# Properties predicted by machine learning for known or invented materials (not first-principles results)

Calculations on Hf-Nb-Si-O-N glass (cation ratio Hf:Nb:Si = 61:30:9, N/(N+O) = 0.5) with ML-r2SCAN (remark: a learned potential made the glass) yield a static dielectric constant of 25.
Calculations on MnPd (101)/SrIn2P2 (0001) with ML-r²SCAN+rVV10 with HSE06 band edges (remark: this method failed a lab check) yield an electron barrier of 1.0 eV.
Calculations on orthorhombic LaBS3 (No. 62) (at a temperature of 300 K) with ML-r2SCAN yield an isotopically pure lattice thermal conductivity of 1.9 W/(m K).
With ML-HSE06, we obtain for amorphous As32Ge10Sb12Te36Se10 (remark: a learned potential made the glass) an estimated gap without tail states of 1.5 eV.
Calculations on triclinic ordered Ba6RhI1.5Br1.5N2 (No. 2) with ML-HSE06 yield an estimated band gap of 1.3 eV.
With ML-r²SCAN+rVV10, we obtain for the Ru (10-11)/1L-MoS2 contact a unrelaxed work of separation of 1.9 J/m².
With ML-r2SCAN, we obtain for Si-Al-O-N glass (cation ratio Si:Al = 69:31, N/(N+O) = 0.28) (remark: a learned potential made the glass) an estimated gap with tail states of 3.8 eV.
Calculations on amorphous Ge27Si14Te59 with ML-r²SCAN+D3 (remark: a learned potential made the glass) yield a formation energy of 0.1 eV/atom.
With an ML model of a learned potential, we obtain for Si–Sb–Se glass (6 at.% Si, 10 at.% Sb and 84 at.% Se) a density of 4.2 g/cm³.
With ML-r²SCAN+U, we obtain for monoclinic CoV(AsO4)2 (No. 11) a hole mass of 10 m_e.
Calculations on Zr4MnCu (P4/mcc) with ML-r2SCAN yield an estimated band gap of 0.0 eV.
With ML-r2SCAN, we obtain for Sr3Pt4Ga4 (I-43m) a formation energy of -0.9 eV per atom.
Calculations on the Ce (001)–fluorite-type ThO2 (111) interface with ML-r²SCAN+rVV10 with HSE06 band edges yield an electron barrier of 1.4 eV.
With ML-r²SCAN+U, we obtain for orthorhombic CoVO4 (No. 63) an estimated band gap of 1.9 eV.
Calculations on the (103) tetragonal Ir5Al3 surface (No. 123) with ML-r2SCAN yield a work function of 5.1 eV.
Calculations on Ta0.56Al0.32Si0.12Ox glass with ML-r2SCAN (remark: a learned potential made the glass) yield a static dielectric constant of 12.
With ML-r²SCAN+rVV10 with HSE06 band edges, we obtain for a film of RbLuS2 (10-14) on MgNb2O6 (110), lattice match 2 a valence offset (film less substrate) of 2.8 eV.
With ML-PBEsol, we obtain for the (0001) rhombohedral CuAl3 surface (No. 166) a surface energy of 1.0 J/m².
Calculations on F-43m CdTe(110) on Fm-3m KBr(100) with ML-r²SCAN+rVV10 with HSE06 band edges yield a valence offset (film less substrate) of 1.9 eV.
With ML-r²SCAN+U+rVV10, we obtain for hexagonal Ni2InAlO5 (No. 187) a formation energy of -1.9 eV per atom.
With ML-HSE06, we obtain for triclinic BaCe2Te2WO12 (No. 2) an estimated band gap of 3.0 eV.
With ML-HSE06, we obtain for triclinic Ba2SrCaTa2O9 (No. 2) an estimated band gap of 5.1 eV.
Calculations on the (110) surface of Cd8Ag7Bi (P4/mmm) with ML-RPBE yield an adsorption energy of OH by RPBE of 0.4 eV.
Calculations on amorphous Si49Ge10Ga9Te32 with ML-r²SCAN+rVV10 (remark: a learned potential made the glass) yield a Young's modulus of 52 GPa.